amorphous 55.4SiO2-31.6SrO-13Y2O3 (mol%) by an ML model of a learned potential => density 3.69 g/cm³
BaLi6Y2Br14 [P3] by ML-r2SCAN+rVV10 => estimated band gap 4.46 eV
C [P63/mmc], dilute N solute on C's site by ML-r2SCAN+rVV10 => heat of solution from its element 1.02 eV
Al(001) coating on tetragonal zirconia-structured ZrO2(101) by ML-r2SCAN+rVV10 (remark: this method failed a lab check) => work of separation 1.06 J/m²